Surrogate-model predictions

Calculations on interstitial Cu next to interstitial Cu in monoclinic HfO2 (P21/c) with estimated HSE06 yield an association energy for Cu_i(-1) + Cu_i(+1) → Cu_i–Cu_i(0) of 1.02 eV.